formula; space group; system; method; remark; result
La5Pd6; Cmmm, no. 65; -; ML-r2SCAN; -; formation energy per atom -0.8 eV per atom
(010) RaTiO3 surface; C2221, no. 20; from the bulk band edges; ML-r2SCAN; -; valence band maximum below the vacuum level 4.4 eV
Ta(110)/ZnWO4(010); -; -; ML-r²SCAN+rVV10; this method failed a lab check; interfacial work of separation 2.2 J m-2
YRhNi2; Cmcm, no. 63; neutral point defect V_Y, Y-rich conditions; ML-r2SCAN; -; formation energy 4.3 eV
amorphous Ge37Si12Se17Te34; -; -; an ML model of a learned potential; -; ρ_mass 4.7 g/cm³
BeGa2Hg3Au6C3O16; P-1; -; ML-r²SCAN and r²SCAN+rVV10; -; high-frequency dielectric constant 5.3
amorphous (HfO2)0.758(Al2O3)0.099(TeO2)0.143; -; -; ML-r²SCAN+rVV10; a learned potential made the glass; energy of formation -3.3 eV per atom
C14H26Ag2P4O10; P-1, no. 2; -; ML-r²SCAN+rVV10; -; average electron effective mass 2.4 m_e
MnVP; Pn-3m; -; ML-r2SCAN; -; electron-phonon resistivity at 300 K 55 μΩ-cm
amorphous B56Ta22N22 at 3.014 g/cm³; -; -; ML-r²SCAN+rVV10; a learned potential made the glass; energy of formation -0.3 eV per atom
BPO4(100)/Mg(0001) interface; -; -; ML-r²SCAN+rVV10; this method failed a lab check; interfacial work of separation 0.6 J m-2
LaZr5Co2Ru5; P4/mmm, no. 123; -; ML-r2SCAN; -; estimated VBM–CBM gap 0.0 eV
amorphous Si25As20Se55; -; -; ML-r²SCAN+rVV10; a learned potential made the glass; Young modulus 14 GPa
Mg4FeO5; C2/m, no. 12; migration of the O vacancy, ion charge: -2, path: the easiest; ML-HSE06 on a learned potential's paths; -; migration barrier 1.9 eV
RbBiSe2; R-3m, no. 166; -; ML-r²SCAN+rVV10; -; effective hole mass 1.4 m_e
crystalline SnMo on amorphous Al2O3 with 2 O/nm² between them; -; -; ML-r2SCAN; a learned potential made the glass; work of separation with slabs frozen at the interface geometry 1.3 J m-2